formula, space group, theory, reflectivity for light of wavelength 550 nm [%]
Zr4FeCoPt2, I4/mmm, ML-r2SCAN, 50.3